Surrogate-model predictions for materials that may not exist (not first-principles results).

ML-DD-RSH-CAM gives a vacant sulfur site in trigonal CaZn₁₅S₁₆ (calcium zinc sulfide) (P3m1) (remark: further charges may be stable) a charge-state transition level (0/+) referenced to the VBM of 2.41 eV. ML-r2SCAN+rVV10 predicts that monoclinic AgIn₅Te₈ (silver indium telluride) (C2) has a mh* of 0.58 mₑ. ML-HSE06 gives trigonal Zn₂FeF₆ (zinc iron fluoride) (P3̄1m) an estimated band gap of 3.30 eV. ML-r2SCAN with HSE06 band edges gives a chromium dopant on a vanadium site in tetragonal BVO₄ (I4₁/a) (remark: further charges may be stable) a charge-state transition level (0/+) referenced to the VBM of 1.58 eV.